{"formula": "amorphous Sb15Se73Te12", "xc": "ML-r2SCAN+D3", "remark": "a learned potential made the glass", "formation energy per atom [eV/atom]": 0.01}
{"formula": "amorphous Al42Si32Y26 oxynitride with 40% N", "xc": "an ML model of a learned potential", "mass density [g cm⁻³]": 3.64}